Approximate values from a learned model for real and hypothetical materials (not first-principles results).

[ML-r2SCAN+U] SeTaO₄ (space group P2₁/c, monoclinic): mh = 2.81 m_0
[ML-r2SCAN+rVV10] Tl(0001) in contact with MgO(110) (rock salt type) (remark: this method failed a lab check): interface separation energy = 0.88 J/m²
[an ML model of a dielectric-dependent hybrid+SOC] Sr0.5Pb0.5TiO3/Sr0.5Pb0.5Sn0.75Ti0.25O3 on KNb0.5Sb0.5O3(001) (remark: this method failed a lab check): CBM of the second layer relative to the first layer = 1.06 eV
[ML-HSE06, on the structure from r2SCAN+U] NiO₂ (space group P6₃/mmc, hexagonal): high-frequency dielectric constant = 8.3
[ML-HSE06+SOC] InGaSb (43.75% In)–CdSe heterointerface, (001) orientation, at the in-plane lattice constant of InP (remark: this method failed a lab check): CBM of the second layer relative to the first layer = -0.66 eV
[ML-HSE06] Rb₂CaMnF₆ (space group Fm3̄m, cubic): estimated band gap = 5.53 eV
[ML-r2SCAN+rVV10 with HSE06 band edges] P42/mnm RuO2(110) on R-3m RbLuS2(0001), fit 2 (remark: this method failed a lab check): Schottky barrier Φn = 3.04 eV
[ML-HSE06] MgIn₂S₄ (space group Fd3̄m, cubic), point defect Li_Mg (remark: further charges may be stable): transition level ε(0/1-) measured from the VBM = 0.42 eV
[ML-r2SCAN] Ru₃Mg deposited on a-HfO₂ (remark: a learned potential made the glass; this method failed a lab check): EWF = 3.62 eV
[ML-r2SCANh] LiNbCoGa (space group F4̄3m, cubic): formation energy from the elements = -0.32 eV per atom
[ML-DD-RSH-CAM] MgHF (space group Pmn2₁, orthorhombic), point defect Tb_Mg (remark: further charges may be stable; 4f levels left out): transition level ε(0/1-) measured from the VBM = 7.06 eV
[ML-r2SCAN+rVV10] Au(001) on Sn-ended Zr2SnC(0001) (211 MAX structure) (remark: this method failed a lab check): interface separation energy = 2.51 J/m²